Output of a DFT surrogate for known or invented materials (not simulated directly):

Compound & Symmetry & Theory & Long-wavelength refractive index \\
\hline
Mg2Sc3MoSe8 & No. 166 & ML-r2SCAN shifted to the HSE06 gap & 2.6 \\
C23H27Cl3F3Se & No. 1 & ML-r2SCAN+rVV10 shifted to the HSE06 gap & 1.8 \\
Rb2AgBiCl6 & I4/m & ML-r2SCAN shifted to the HSE06 gap + SOC & 2.0 \\
ZnGe2MoO8 & P2 & ML-r2SCAN shifted to the HSE06 gap & 2.2 \\
Li15H13PO3S & No. 4 & ML-r2SCAN+rVV10 shifted to the HSE06 gap & 1.8 \\
C20H16Br2PdN8O8 & No. 2 & ML-r2SCAN+rVV10 shifted to the HSE06 gap & 1.9 \\
Cu3NiO4 & No. 221 & ML-r2SCAN+U shifted to the HSE06 gap & 2.6 \\
ZrSi2N4 & P31 & ML-r2SCAN shifted to the HSE06 gap & 2.3 \\